ML-r2SCAN meta-GGA gives a (312)-oriented AlTa6W surface [Pm-3] a surface energy of 2.83 J/m².
ML-r2SCAN+U+rVV10 and HSE06 gives ZnF2 [C2/m] a static k value of 6.8.
ML-r2SCAN+rVV10 predicts that a Cd(0001)/C40-structured VSi2(0001) stack (remark: this method failed a lab check) has an ideal work of separation (W_sep) of 1.50 J/m².
ML-r2SCAN+rVV10 predicts that La3Sb4Y [P2/c] has a bare plasma frequency ωpl of 1.14 eV.
ML-r2SCAN+rVV10 gives Al2MgTe4 [I-4] a direction-averaged phonon thermal conductivity of the isotopically pure crystal at 300 K from the Boltzmann transport equation with r2SCAN of 5.1 W/m-K.
ML-r2SCAN with hybrid band edges predicts that a-Si0.9Y0.1O1.95/GaN (remark: a learned potential made the glass; this method failed a lab check) has a CBO (barrier for electrons) of 3.81 eV.
ML-r2SCAN+rVV10 predicts that Cd2Fr2Ge7Te10 [P-1] has a G-modulus of 10.0 GPa.
ML-r2SCAN+rVV10 predicts that amorphous Si75Ba15Al10 oxynitride with 44% N (remark: a learned potential made the glass) has a mass density (ρ) of 3.29 g cm⁻³.